Estimated by a model fitted to DFT

Compound	Space group	Case	Functional	Binding energy with pair and constituents neutral [eV]
HfZrO4	Pc	first-neighbour pair formed by the Fe-on-Hf substitution and one N atom in place of a host O atom, an ordered alloy	ML-predicted HSE06	1.65